GaN(11−20) with a Li(110) overlayer / ML-r2SCAN+rVV10 with HSE06 band edges / electron barrier: 1.1 eV
PbWO4(001) with a Mg(0001) overlayer / ML-r2SCAN+rVV10 with HSE06 band edges / electron barrier: 0.7 eV
BaO(110) with an AgMg(110) overlayer / ML-r2SCAN+rVV10 with HSE06 band edges / electron barrier: 0.4 eV
AgMg(110) on Si2N2O(110) (sinoite structure) / ML-r2SCAN+rVV10 with HSE06 band edges / electron barrier: 3.6 eV
Be(0001) on KCl(001) (rock salt structure) / ML-r2SCAN+rVV10 with HSE06 band edges / electron barrier: 4.4 eV
LiGaO2(010) with a Pt(111) overlayer / ML-r2SCAN+rVV10 with HSE06 band edges / electron barrier: 2.2 eV
tetragonal zirconia-type ZrO2(101) with a W(110) overlayer / ML-r2SCAN+rVV10 with HSE06 band edges / electron barrier: 1.6 eV
YF3(111) with a La(111) overlayer / ML-r2SCAN+rVV10 with HSE06 band edges / electron barrier: 2.7 eV